Estimated by a model fitted to DFT

hexagonal GaN, pair made of substitutional Mo on the Ga site and substitutional Zn on the Ga site / ML-HSE06 / binding energy Eb (energy released on pairing) for Mo_Ga[2+] + Zn_Ga[-] -> (Mo_Ga–Zn_Ga)[+]: 1.02 eV
diamond cubic Si, pair made of a H interstitial defect and a vanadium interstitial defect / estimated HSE06 / binding energy Eb (energy released on pairing) for neutral defects: 2.19 eV
BN (F-43m), Li on B's site next to O on N's site / ML-HSE06 / binding energy Eb (energy released on pairing) for Li_B[0] + O_N[+] -> (Li_B–O_N)[+]: 1.78 eV
2H-WS2, pair made of substitutional La on the W site and substitutional O on the S site / surrogate HSE06 / binding energy Eb (energy released on pairing) for La_W[-] + O_S[0] -> (La_W–O_S)[-]: 0.9 eV
beta-Ga2O3 (C2/m), pair made of substitutional Ca on the Ga site and a Cl interstitial defect / ML-predicted HSE06 / binding energy Eb (energy released on pairing) for Ca_Ga[+] + Cl_i[+] -> (Ca_Ga–Cl_i)[2+]: 0.57 eV
zincblende AlAs (F-43m), pair made of substitutional Nb on the Al site and a vacant Al site / ML-estimated HSE06 / binding energy Eb (energy released on pairing) for neutral defects: 1.68 eV
3C-GaP, pair made of substitutional Cl on the P site and substitutional Ge on the Ga site / ML-estimated HSE06 / binding energy Eb (energy released on pairing) for neutral defects: 0.65 eV
beta-Si3N4, pair made of substitutional Hf on the Si site and substitutional Zr on the Si site / ML-estimated HSE06 / binding energy Eb (energy released on pairing) for EF at the VBM: 0.06 eV